Surrogate-model predictions:

ML-r2SCAN+rVV10 run on triclinic C18H18I2O6 (space group P-1) finished: electron effective mass = 5 m0
ML-r²SCAN run on anti-Ruddlesden-Popper Ba4Bi2O finished: electron effective mass = 0.22 m0
ML-r2SCAN+rVV10 run on monoclinic AsCl4Cr2Li5O5 (space group P21/c) finished: electron effective mass = 9 m0
ML-r2SCAN+rVV10 run on monoclinic cesium bismuth indium bromide Cs2BiInBr6 (space group P21/c) finished: electron effective mass = 0.3 m0
ML-r2SCAN, without spin-orbit coupling, over all directions run on tetragonal zirconium niobium lead oxide ZrNb2Pb2O9 (space group I4/mmm) finished: electron effective mass = 0.6 m0
ML-r2SCAN, without spin-orbit coupling, over all directions run on cubic GeIn4O4 (space group Pa-3) finished: electron effective mass = 0.17 m0
ML-r²SCAN run on rhombohedral ordered K0.5Na0.5Sn2P3O12 (space group R-3) finished: electron effective mass = 0.6 m0
ML-r2SCAN+U+rVV10 run on tetragonal francium manganese bromide Fr3MnBr5 (space group I4/mcm) finished: electron effective mass = 1.7 m0
ML-r²SCAN run on triclinic Cs6Ga10In6O48W3 (space group P-1) finished: electron effective mass = 6 m0
ML-r²SCAN run on triclinic As4Bi6O20Y (space group P-1) finished: electron effective mass = 3 m0
ML-r²SCAN run on monoclinic gold scandium gallium oxide Au3Sc2GaO6 (space group C2/m) finished: electron effective mass = 0.5 m0
ML-r2SCAN+rVV10 run on rhombohedral thallium lead aluminum sulfide Tl3PbAl7S13 (space group R3c) finished: electron effective mass = 2.0 m0